Estimates for ideal, clean interfaces

formula & theory & remark & work of separation [J m-2] \\
\hline
Zr2Si (101)/Ir2Si (001) interface & ML-predicted r2SCAN+rVV10 & - & 4.96 \\
GdSb (100)/TaP (103) interface & ML-predicted r2SCAN+rVV10 & - & 1.59 \\
Fe2B (001)/InBi (001) interface & ML-predicted r2SCAN+rVV10 & - & 1.37 \\
CaTi2O4 (010)/In (101) interface & ML-predicted r2SCAN+rVV10 & - & 1.37 \\
RhF3 (0001)/FeP2 (010) interface & ML-predicted r2SCAN+rVV10 & - & 2.44 \\
Im-3m W(110) on P-3m1 La2O3(0001) & ML-predicted r2SCAN+rVV10 & this method failed a lab check: work of separation & 1.6 \\
WSe2 (0001)/Ag2SO4 (001) interface & ML-predicted r2SCAN+rVV10 & - & 0.45 \\
VB (010)/ZnSe (110) interface & ML-predicted r2SCAN+rVV10 & this method failed a lab check: work of separation & 2.27 \\
NiPS3 (001)/AgCoO2 (0001) interface & ML-predicted r2SCAN+rVV10 & - & 1.03 \\
Ni(001) on Pt-ended PtCoO2(0001) (delafossite structure) & ML-predicted r2SCAN+rVV10 & this method has passed no lab check, and failed one on pairs that react & 5.83 \\
NbP (001)/Cu3Sn (100) interface & ML-predicted r2SCAN+rVV10 & - & 3.47 \\
body-centered cubic W (100)/TcP3 (100) interface & ML-predicted r2SCAN+rVV10 & this method failed a lab check: work of separation & 4.33 \\
wurtzite CuI (11-20)/CaZn2As2 (0001) interface & ML-predicted r2SCAN+rVV10 & - & 0.4 \\
LaRu2 (100)/Ir2Si (001) interface & ML-predicted r2SCAN+rVV10 & - & 3.76 \\
Co2MnSi (111)/NdMg2 (111) interface & ML-predicted r2SCAN+rVV10 & - & 3.2 \\
NbSe3 (001)/Ba2NF (0001) interface & ML-predicted r2SCAN+rVV10 & this method failed a lab check: work of separation & 0.62 \\
TaGe2 (10-10)/Cu15Si4 (110) interface & ML-predicted r2SCAN+rVV10 & - & 3.2 \\
VB2 (10-12)/KLaS2 (10-14) interface & ML-predicted r2SCAN+rVV10 & this method failed a lab check: work of separation & 1.52 \\
Zr (0001)/Ti6O (0001) interface & ML-predicted r2SCAN+rVV10 & - & 3.91 \\
RbLuSe2 (0001)/Ag2BaGeS4 (100) interface & ML-predicted r2SCAN+rVV10 & - & 0.33 \\
Ru5Si3 (100)/KO (111) interface & ML-predicted r2SCAN+rVV10 & this method failed a lab check: work of separation & 1.26 \\
NbSe2 (0001)/Lu2Si2O7 (010) interface & ML-predicted r2SCAN+rVV10 & this method failed a lab check: work of separation & 0.56 \\
Nb3Al2C (100)/Pt (100) interface & ML-predicted r2SCAN+rVV10 & - & 5.56 \\
Ti3AlC2 (0001)/Hf5Si3 (0001) interface & ML-predicted r2SCAN+rVV10 & - & 4.23 \\
RbLaO2 (0001)/cubic ZrO2 (111) interface & ML-predicted r2SCAN+rVV10 & - & 0.36 \\
P63/mmc Zr(0001) on P63mc GaN(0001)A & ML-predicted r2SCAN+rVV10 & this method failed a lab check: work of separation & 4.44 \\
LaZn (110)/Xe (110) interface & ML-predicted r2SCAN+rVV10 & this method failed a lab check: work of separation & 0.16 \\
Co2Al9 (001)/tetragonal GeO2 (100) interface & ML-predicted r2SCAN+rVV10 & this method failed a lab check: work of separation & 1.95 \\
Ir (001) on top of PdSi (011) & ML-predicted r2SCAN+rVV10 & this method has passed no lab check, and failed one on pairs that react & 4.43 \\
Ta (110)/SiO2 (101) (I-42d) interface & ML-predicted r2SCAN+rVV10 & this method failed a lab check: work of separation & 2.67 \\
Ba (110) on top of WSi2 (001) & ML-predicted r2SCAN+rVV10 & this method has passed no lab check, and failed one on pairs that react & 2.32 \\
Pd(111) on Al2O3(0001) (corundum structure) & ML-predicted r2SCAN+rVV10 & this method failed a lab check: a work of adhesion's change between two substrates & 1.33 \\